ML-DFT (r2SCAN) predicts that amorphous 43ZnO-24WO$_{3}$-22GeO$_{2}$-11SiO$_{2}$ (mol%) (remark: a learned potential made the glass) has a static relative permittivity ε$_{r}$ of 9.6.
ML-DFT (r2SCAN) predicts that amorphous Zr57Se43 (remark: a learned potential made the glass) has a static relative permittivity ε$_{r}$ of 19.2.
ML-DFT (r2SCAN) gives amorphous 43.9Y$_{2}$O$_{3}$-37.4WO$_{3}$-18.7HfO$_{2}$ (mol%) (remark: a learned potential made the glass) a static relative permittivity ε$_{r}$ of 17.5.
ML-DFT (r2SCAN) predicts that amorphous Zr60Te40 oxynitride with 50% N (remark: a learned potential made the glass) has a static relative permittivity ε$_{r}$ of 26.0.
ML-DFT (r2SCAN) gives a-La$_{0.5}$Hf$_{0.5}$O$_{0.803}$N$_{0.631}$ (remark: a learned potential made the glass) a static relative permittivity ε$_{r}$ of 24.9.
ML-DFT (r2SCAN) predicts that a-Zn$_{0.7}$La$_{0.3}$O$_{0.138}$N$_{0.675}$ (remark: a learned potential made the glass) has a static relative permittivity ε$_{r}$ of 20.4.
ML-DFT (r2SCAN) predicts that amorphous Ga87P13 oxide (remark: a learned potential made the glass) has a static relative permittivity ε$_{r}$ of 9.7.
ML-DFT (r2SCAN) predicts that amorphous 85ZrO$_{2}$-11SiO$_{2}$-4GeO$_{2}$ (mol%) (remark: a learned potential made the glass) has a static relative permittivity ε$_{r}$ of 20.4.
ML-DFT (r2SCAN) predicts that amorphous Si92Ni8 oxynitride with 71% N (remark: a learned potential made the glass) has a static relative permittivity ε$_{r}$ of 7.7.
ML-DFT (r2SCAN) gives amorphous 85TiO$_{2}$-15SiO$_{2}$ (mol%) (remark: a learned potential made the glass) a static relative permittivity ε$_{r}$ of 23.2.
ML-DFT (r2SCAN) gives a-Nb$_{23}$Ge$_{63}$S$_{14}$ (remark: a learned potential made the glass) a static relative permittivity ε$_{r}$ of 22.0.
ML-DFT (r2SCAN) gives a-Si$_{0.76}$Al$_{0.24}$O$_{0.357}$N$_{1.015}$ (remark: a learned potential made the glass) a static relative permittivity ε$_{r}$ of 8.3.